Machine-learning estimates, not calculations

ML-predicted HSE06 run on 4H-SiC, Be–Ni defect pair (Be_C–Ni_Si) finished: Eb (energy cost of separating the pair) for Be_C[0] + Ni_Si[0] ⇌ (Be_C-Ni_Si)[0] = 2.21 eV
ML-predicted HSE06 run on monoclinic HfO2 (P21/c), Fe on Hf's site next to Mg on Hf's site (remark: shallow levels aren't counted) finished: charge-state transition level (3−/4−) referenced to the VBM = 3.9 eV